These notes report only estimates from a machine-learned model of what the named methods would give, not calculations or measurements. Some random noise has been added.

For a system consisting of an adsorbed platinum atom and an added vanadium atom on top of the layer side by side in monolayer MoSe2, the ML-estimated HSE06 hybrid DFT neutral binding energy (referenced to the two isolated neutral defects, positive if pairing is favoured) is 1.9 eV.
The pair binding energy for neutral defects (energy cost of separating the pair) that ML-estimated HSE06 hybrid DFT assigns to the cobalt-selenium pair (Co_Si–Se_O) in sinoite (disilicon dinitride oxide) is 1.7 eV.
Evaluating the pairwise binding energy for indium occupying one Mo site in the first coordination shell of platinum on the Mo sublattice in monolayer MoSe2 (remark: all defects neutral) with ML-estimated HSE06 hybrid DFT gives about 1.6 eV.
For Bi on Se's site next to Re on W's site in 2H-WSe2 (P63/mmc), ML-estimated HSE06 hybrid DFT gives the binding energy (positive if they attract) (between neutral defects) as 0.77 eV.
The ML-estimated HSE06 hybrid DFT functional places the binding energy (energy cost of separating the pair) for neutral pair from neutral constituents for the (Au_La + Ga_Al) complex in rhombohedral LAO (R-3c) at 0.3 eV.
In the case of S on O's site next to interstitial Co in rutile GeO2 (P42/mnm), the binding energy Eb (positive means attraction) for neutral pair from neutral constituents from ML-estimated HSE06 hybrid DFT is 0.3 eV.
The ML-estimated HSE06 hybrid DFT functional places the association energy (energy released on pairing) for neutral defects for a Te vacancy defect complexed with Re on the Zn site in zinc telluride (ZnTe) (F4̄3m, No. 216) at 0.46 eV.
Method: ML-estimated HSE06 hybrid DFT; property: association energy (positive means attraction) for neutral defects; structure: the S_i–C_Se center in ZnSe; value: about 3.0 eV.
The ML-estimated HSE06 hybrid DFT prediction for the binding energy (positive if they attract) (between neutral defects) of a pair made of an interstitial vanadium atom and an interstitial Zn atom in zinc-blende CdTe (F4̄3m) is 1.4 eV.
The ML-estimated HSE06 hybrid DFT prediction for the binding energy (neutral pair from neutral constituents, positive means attraction) of the H_i-C_O associate in cassiterite (O2Sn) is about 2.0 eV.
The entry for monolayer MoSe2 with a single silicon atom replacing Se sitting right next to a single lithium adatom records the ML-estimated HSE06 hybrid DFT binding energy (energy released when two neutral defects form a neutral pair) as 1.5 eV.
System: a defect pair of sodium substituting for zinc and silicon substituting for zinc in cubic ZnSe; functional: ML-estimated HSE06 hybrid DFT; complex binding energy for neutral pair from neutral constituents (positive = bound): 3.19 eV.
For reference, the ML-estimated HSE06 hybrid DFT E_b (isolated defects minus complex) for neutral defects for a V_O-Li_i pair in fluorite cerium dioxide is 1.2 eV.
ML-estimated HSE06 hybrid DFT | the Bi–Ni complex (Bi_O–Ni_i) in monoclinic ZrO2 (#14) | binding energy (positive if they attract) (between neutral defects) | 2.1 eV
For a C_i-Li_Si pair in 4H-SiC, the ML-estimated HSE06 hybrid DFT binding energy (positive if they attract) (between neutral defects) is 4.0 eV.
If you need the E_bind (isolated defects minus complex) for neutral pair from neutral constituents for the complex formed by gallium-site magnesium and an interstitial manganese atom in CuAu-type InGaAs2 (alloy in an ordered configuration), ML-estimated HSE06 hybrid DFT gives 1.34 eV.
In the case of the tungsten–zirconium complex (W_Ga–Zr_i) in gallium phosphide GaP, the association energy (neutral defects, positive means attraction) from ML-estimated HSE06 hybrid DFT is 1.30 eV.
According to ML-estimated HSE06 hybrid DFT, the binding energy (neutral pair from neutral constituents, positive = bound) for Br on N's site next to interstitial Ti in wurtzite GaN (P63mc) equals about -1.0 eV.
